P63/mmc Hf(0001) on F-43m CdTe(110) by ML-r²SCAN+rVV10 -> dipole-induced potential shift at the interface 0.64 eV
BeO(10-10) on top of TaRuSb(110) by ML-r²SCAN+rVV10 -> dipole-induced potential shift at the interface -0.58 eV
I4/mmm SnF4(001) on Cm AlGa3N4(010) [wurtzite (11-20)] by ML-r²SCAN+rVV10 -> dipole-induced potential shift at the interface 1.53 eV
Pt2Si(112) on top of Te2O5(001), lattice match 3 by ML-r²SCAN+rVV10 -> dipole-induced potential shift at the interface -0.21 eV
tetragonal GeO2(100) on top of Te2SO7(110) by ML-r²SCAN+rVV10 -> dipole-induced potential shift at the interface 0.57 eV
BeSe(100) on top of BAs(110) by ML-r²SCAN+rVV10 -> dipole-induced potential shift at the interface -0.28 eV
MgO(100) on top of LiAlSi(100) by ML-r²SCAN+rVV10 -> dipole-induced potential shift at the interface -1.77 eV
Co2FeGa(110) on top of BaNb2O6(021) by ML-r²SCAN+rVV10 -> dipole-induced potential shift at the interface 1.16 eV
MgCN2(01-12) on top of SiO2(100) [P4_32_12] by ML-r²SCAN+rVV10 -> dipole-induced potential shift at the interface -2.04 eV
P21 HfZrO4(001) [ferroelectric hafnia (100)] on Fm-3m PbSe(100) by ML-r²SCAN+rVV10 -> dipole-induced potential shift at the interface 0.62 eV
TmTl(100) on top of cubic ZrO2(110) by ML-r²SCAN+rVV10 -> dipole-induced potential shift at the interface 1.37 eV
Pm-3m NdCd(100) on R-3m CsICl2(01-12) by ML-r²SCAN+rVV10 -> dipole-induced potential shift at the interface -1.93 eV